# Predictions of a model fitted to DFT for known or invented materials

When YB2 on a Si(001) substrate is calculated with ML-r2SCAN with HSE06 band edges (remark: this method failed a lab check), the n-type barrier height is 0.4 eV.
We ran ML-r2SCAN on triclinic Zr2TiC4 (P-1, triclinic) and found that its bulk modulus B is 210 GPa.
We ran ML-r2SCAN on a (010)-oriented surface of orthorhombic Sc6AuGa5 (Cmmm, orthorhombic) and found that its γ_surf is 1.2 J m⁻².
We ran ML-G0W0 with spin-orbit coupling on orthorhombic HgAl2Te4 (Pmn21, orthorhombic) and found that its predicted band gap is 1.9 eV.
We ran ML-r2SCAN+rVV10 on S-Se-Ge-In glass (33 at.% Se, 16 at.% Ge and 10 at.% In, balance S) (remark: a learned potential made the glass) and found that its mass density (ρ) is 3.7 g/cc.
When rhombohedral LiLaSe2 (R-3m, rhombohedral) is calculated with ML-r2SCAN, the ΔH_f is -1.9 eV/atom.
When Fm-3m LiCl(100) on Pnma CaSc2O4(100) is calculated with ML-r2SCAN+rVV10 with HSE06 band edges, the VBO (LiCl relative to CaSc2O4) is -1.2 eV.
When TlBr2F (C2/m) is calculated with ML-r2SCAN+rVV10, the m_h is 1.9 m₀.
We ran ML-r2SCAN on the (1-11) surface of Na2Se2O7 (P1) and found that its γ_surf is 0.3 J m⁻².
When the NiAl(110)/1L WS2 contact is calculated with ML-r2SCAN+rVV10 with HSE06 band edges (remark: this method failed a lab check), the n-type barrier height is 0.7 eV.
When a (01-12)-oriented surface of rhombohedral CaHf3O7 (R-3m, rhombohedral) (from the bulk band edges) is calculated with ML-r2SCAN, the E_vac − E_VBM is 6.1 eV.
We ran ML-r2SCAN+rVV10 with HSE06 band edges on Cl on Te's site in Zn2TeSe (P3m1) (in the growth that favours it most) (remark: further charges may be stable) and found that its formation energy with the Fermi level at midgap is 0.4 eV.
We ran ML-r2SCAN+rVV10 on monoclinic K2Zn3SnP4 (P2, monoclinic) and found that its average LTC at 300 K excluding isotope scattering, from r2SCAN Boltzmann transport calculations is 2.2 W/mK.
When titanium aluminum germanium oxide glass (Ti0.42Al0.29Ge0.29O1.855) is calculated with ML-r2SCAN+rVV10 (remark: a learned potential made the glass), the energy of formation ΔE_f is -2.8 eV/atom.
We ran ML-HSE06 on strontium silicon yttrium oxide glass (Sr0.44Si0.44Y0.12O1.5) (remark: a learned potential made the glass) and found that its predicted E_gap (incl. tail states) is 5.3 eV.
We ran ML-r2SCAN+rVV10 with HSE06 band edges on the Ag(111)/CuAlSe2(103) interface (remark: this method failed a lab check) and found that its n-type barrier height is 1.3 eV.
We ran ML-HSE06 on cubic KBa2IO6 (I4132, cubic) and found that its predicted band gap is 4.6 eV.
When a (010)-oriented surface of monoclinic YAl3O6 (C2/c, monoclinic) is calculated with ML-r2SCAN, the γ_surf is 1.5 J m⁻².
When tetragonal HfSc8TaPdAu (P-4, tetragonal) is calculated with ML-r2SCAN, the ΔH_f is -0.2 eV/atom.
When one germanium and one chromium atom with their lattice sites swapped in cubic Cr2GeO4 (Fd-3m, cubic) (charge: 0) is calculated with ML-r2SCAN+U, the antisite pair formation energy (nearby sites) is 1.8 eV.
When a (112)-oriented surface of tetragonal CsAtF (I4/mmm, tetragonal) is calculated with ML-r2SCAN+rVV10, the γ_surf is 0.2 J m⁻².
When a (100)-oriented surface of monoclinic Ni2SiO4 (dinickel orthosilicate) (P21/c, monoclinic) is calculated with ML-r2SCAN, the γ_surf is 1.1 J m⁻².
We ran ML-r2SCAN on an amorphous SiO2/HfO2 stack with an oxide layer whose cations are 75% aluminum and 25% boron (remark: a learned potential made the glass; this method failed a lab check; the HfO2 is largely crystalline) and found that its threshold voltage shift ΔV_th is 0.14 V.
When a (110)-oriented surface of orthorhombic IrCuZn2 (Cmmm, orthorhombic) is calculated with ML-r2SCAN, the γ_surf is 1.7 J m⁻².